Machine-learning estimates, not calculations

estimated r2SCAN+rVV10 gives P-3m1 La2O3(01-11) on P-421m BaTe3(100) a work of interfacial separation of 0.42 J m-2.